Estimated by a model fitted to DFT

ML-predicted HSE06 hybrid DFT predicts that B on C's site next to Pd on Si's site in 4H-SiC in P63mc has a binding energy (positive if they attract) (between neutral defects) of 1.53 eV.

surrogate HSE06 hybrid DFT gives Lu on Hf's site next to Sn on Hf's site in HfO2 in Pca21 (remark: shallow levels aren't counted) a transition level above valence band (+1/0) of 0.49 eV.

estimated r2SCAN meta-GGA gives Si migration by the interstitial mechanism in Al2O3 in C2/m (θ-phase, charge +2) a migration barrier of 0.91 eV.